Surrogate-model predictions

* film of P-3m1 CaMg2Bi2(0001) on R-3 SbI3(01-12): ML-estimated r2SCAN+rVV10 work of separation W_sep 0.56 J/m²
* film of P6_3/mmc Pt2B(0001) on Pm-3m TmAu(111): ML-estimated r2SCAN+rVV10 work of separation W_sep 3.6 J/m²
* Mg(0001)/Pb-terminated PbTiO3(100) interface: ML-estimated r2SCAN+rVV10 (remark: this method failed a lab check: a work of adhesion's change between two substrates) work of separation W_sep 0.65 J/m²
* film of P6_3/m Nb3Se4(10-10) on Pm-3m YPt3(110): ML-estimated r2SCAN+rVV10 work of separation W_sep 2.31 J/m²